# ML estimates for real and hypothetical materials (not simulated directly)

We ran ML-r²SCAN on Ca7CdHf12O32 in Cm and found that its bulk modulus is 126 GPa.
We ran ML-r²SCAN with HSE06 band edges on an As monovacancy in trigonal NaThAgAs$_{2}$ in P3m1, no. 156 (remark: further charges may be stable) and found that its transition level above valence band (0/-1) is 1.22 eV.